Output of a DFT surrogate:

- bilayer V2PdSe4: ML-r2SCAN+rVV10 (remark: this method failed a lab check) separation energy per unit area 0.421 J m⁻²
- Fm-3m MgO(100) on Pnma Sb2S3(100): ML-r2SCAN+rVV10 with HSE06 band edges hole barrier from the film into the substrate -0.77 eV